| Compound | Space group | Case | Method | Result |
|---|---|---|---|---|
| Ho3YBe4Si4 | P-3m1 | (01-12) surface | ML-r²SCAN | adsorption energy of O by r2SCAN -3.07 eV |
| InGeAsSe (11-20) | R3m, no. 160 | - | ML-RPBE | adsorption energy of N by RPBE 1.26 eV |
| Nb2Ni2C3 | C2/m | (10-1) surface | ML-r²SCAN | adsorption energy of H by r2SCAN -0.40 eV |
| Sr₂SbN₃ (100) | Cmc2₁, no. 36 | - | ML-r²SCAN | adsorption energy of H by r2SCAN -0.49 eV |
| Ti2Nb4C3Sb3 | C2/c | (10-1) surface | an ML model of the study of adsorption in HSE06+D4 (starting from r2SCAN+rVV10's structures) | adsorption energy of O by HSE06+D4 -1.16 eV |
| TbPbO₂N (010) | Pc, no. 7 | - | an ML model of the study of adsorption in HSE06+D4 (starting from r2SCAN's structures) | adsorption energy of CO by HSE06+D4 -0.96 eV |
| FeRe₂Si₆ (20-1) | C2/m, no. 12 | - | ML-RPBE | adsorption energy of CO by RPBE -1.45 eV |
| Na₂ZnSiO₄ (010) | Pc, no. 7 | - | ML-r²SCAN | adsorption energy of H by r2SCAN 0.90 eV |
| Gd2YN3 | P-3m1 | (10-12) surface | ML-BEEF-vdW, on RPBE's structures | adsorption energy of CO by BEEF-vdW -1.22 eV |
| NaGeWO₅ (110) | C2/c, no. 15 | - | ML-RPBE | adsorption energy of H by RPBE -0.09 eV |
| Co₂AlSi₂ (0001) | P-3m1, no. 164 | - | an ML model of the study of adsorption in HSE06 (starting from r2SCAN's structures) | adsorption energy of CO by HSE06 -0.94 eV |
| Ti₃GeC (100) | Pm-3m, no. 221 | - | an ML model of the study of adsorption in HSE06 (starting from r2SCAN's structures) | adsorption energy of H by HSE06 -0.86 eV |
| ZrCoGa₄ (001) | P4/mmm, no. 123 | - | an ML model of the study of adsorption in HSE06 (starting from r2SCAN+rVV10's structures) | adsorption energy of S by HSE06 -1.61 eV |
| Ta₂Mo₂O₁₁ (0001) | R-3m, no. 166 | - | ML-RPBE | adsorption energy of H by RPBE 0.38 eV |
| Ba₃NbGa₃Co₄Cu₃P₈ (110) | I-4m2, no. 119 | - | an ML model of the study of adsorption in HSE06+D4 (starting from r2SCAN's structures) | adsorption energy of H by HSE06+D4 -0.64 eV |
| ScMg2N | P4/nmm | (001) surface | an ML model of the study of adsorption in HSE06+D4 (starting from r2SCAN's structures) | adsorption energy of N by HSE06+D4 -0.85 eV |
| Sr₃Pd₃In (100) | Cmcm, no. 63 | - | ML-r²SCAN | adsorption energy of H by r2SCAN -0.52 eV |
| Sc3N | C2221 | (110) surface | ML-RPBE | adsorption energy of S by RPBE -3.67 eV |
| ordered Hf₀.₇₅Ti₀.₂₅N (01-18) | R-3m, no. 166 | - | ML-RPBE | adsorption energy of H by RPBE -0.48 eV |
| Au₂ZrAl (110) | Fm-3m, no. 225 | - | an ML model of the study of adsorption in HSE06 (starting from r2SCAN's structures) | adsorption energy of CO by HSE06 -1.64 eV |
| Hf₂Pt₃Ga₂ (112) | Ibam, no. 72 | - | ML-RPBE | adsorption energy of H by RPBE -0.34 eV |
| BaCaAuSb (311) | F-43m, no. 216 | - | ML-r²SCAN | adsorption energy of H by r2SCAN -0.08 eV |
| CoNi6Pb | P4/nmm | (102) surface | ML-RPBE | adsorption energy of S by RPBE -1.67 eV |
| TiIn5Sb | P4/mmm | (110) surface | ML-r²SCAN | adsorption energy of OOH by r2SCAN 2.87 eV |
| Rh₃GaSn₂ (0001) | P6/mmm, no. 191 | - | an ML model of the study of adsorption in HSE06+D4 (starting from r2SCAN's structures) | adsorption energy of H2O by HSE06+D4 -0.45 eV |
| AlLa4N3 | P63/mmc | (0001) surface | ML-RPBE | adsorption energy of H by RPBE -0.94 eV |
| Sr4Zn3Ga9Cl8 | Cmcm | (100) surface | ML-RPBE | adsorption energy of O by RPBE -0.28 eV |
| Ca₃AuSn₃ (001) | Imm2, no. 44 | - | an ML model of the study of adsorption in HSE06 (starting from r2SCAN's structures) | adsorption energy of CO by HSE06 -0.54 eV |
| Hf₃CS₂ (10-10) | P6₃/mmc, no. 194 | - | ML-RPBE | adsorption energy of CH3 by RPBE 0.02 eV |
| PtRu (01-12) | R-3m, no. 166 | - | ML-r²SCAN | adsorption energy of H by r2SCAN -0.66 eV |
| SbTeSe₄ (011) | P2₁2₁2, no. 18 | - | ML-RPBE | adsorption energy of H by RPBE 0.34 eV |
| Ba₂Rh₆Ge₃ (10-10) | P-62m, no. 189 | - | an ML model of the study of adsorption in HSE06 (starting from r2SCAN+rVV10's structures) | adsorption energy of S by HSE06 -2.43 eV |